About these data: all values are estimated by a machine-learned model of the named method and are neither calculated nor measured. Some random noise has been added.

ML-predicted DFT-HSE06 complex binding energy (neutral pair from neutral constituents, energy cost of separating the pair) for a complex of Ca at a substitutional site and B in an interstitial position in Si: 3.92 eV.
Next is a Ru–W defect pair (Ruᵢ–W_Cd) in cadmium telluride (CdTe), where ML-predicted DFT-HSE06 puts the binding energy Eb (energy released on pairing) for neutral pair from neutral constituents at 2.45 eV.
Entry for the TiN (001)/Si2N2O (110) junction incorporating 0.36 ML of F (remark: this method failed its lab check): ML-predicted r2SCAN+rVV10 relaxed work of separation = 1.5 J/m².
Using ML-predicted DFT-HSE06, we find that the binding energy (positive if they attract) (between neutral defects) for C on N's site next to Ru on B's site in h-BN (P63/mmc) is 1.74 eV.
For the (Al_B + Zn_i) complex in BN (boron nitride) (#216), the binding energy (positive if they attract) (between neutral defects) at the ML-predicted DFT-HSE06 level of theory is 1.1 eV.
